Estimated by a model fitted to DFT

I-42d AgAlSe2(101) on Pnma Sb2Se3(100) was studied in ML-estimated r2SCAN+rVV10, where its ideal work of separation equals 0.2 J m⁻².
Within ML-estimated r2SCAN+rVV10, MgBe2N2(0001) with a SiO2(001) [P41212] overlayer is found to have an ideal work of separation of 1.9 J m⁻².